# Estimates from a network trained on simulations (not calculations)

| Compound | Functional | Interface dipole potential [eV] |
|---|---|---|
| MgGeN2(100) [Pna21] with a ZnSe(110) [F-43m] overlayer, fit 2 | ML-r2SCAN+rVV10 | 0.69 |
| GaN(10-10) [P63mc] with a BaTiO3(100) [Amm2] overlayer | ML-r2SCAN+rVV10 | -0.32 |
| BaCO3(100) [Pnma] with a FeP2(101) [Pnnm] overlayer | ML-r2SCAN+rVV10 | 1.43 |
| R-3m CdCl2(0001) on I4/mmm Ca4As2O(001) | ML-r2SCAN+rVV10 | 0.40 |
| HfO2(10-1) [P21/c] with a LuPd(100) [Pm-3m] overlayer | ML-r2SCAN+rVV10 | 0.60 |
| ZnS(100) [F-43m] with an InGaO3(11-20) [P63/mmc] overlayer | ML-r2SCAN+rVV10 | -0.76 |
| WS2(0001) [P63/mmc] with a LaPd3(110) [Pm-3m] overlayer | ML-r2SCAN+rVV10 | -0.69 |
| LaOF(100) [P4/nmm] with an Au(111) [Fm-3m] overlayer | ML-r2SCAN+rVV10 | 1.49 |
| Bi12SiO20(110) [I23] with a C(0001) [P63/mmc] overlayer | ML-r2SCAN+rVV10 | -0.32 |
| Pm-3m Ni3Si(111) on P42/mcm AgTaF6(001) | ML-r2SCAN+rVV10 | -0.03 |
| MgS(100) [Fm-3m] with a La2O2S(0001) [P-3m1] overlayer | ML-r2SCAN+rVV10 | -0.92 |
| ZrGeO4(001) [I41/a] with a HfS2(0001) [P-3m1] overlayer | ML-r2SCAN+rVV10 | -0.14 |
| Rb2PtCl6(111) [Fm-3m] with a NbGe2(10-10) [P6222] overlayer | ML-r2SCAN+rVV10 | -1.34 |
| Pm-3m MgAg(111) on R-3m Ca2Pt3O8(0001) | ML-r2SCAN+rVV10 | 0.31 |
| LiOH(001) [P4/nmm] with a SrGeO3(10-1) [C2/c] overlayer | ML-r2SCAN+rVV10 | 1.17 |
| SnSe(100) [Pnma] with a MgB4(001) [Pnma] overlayer | ML-r2SCAN+rVV10 | 0.30 |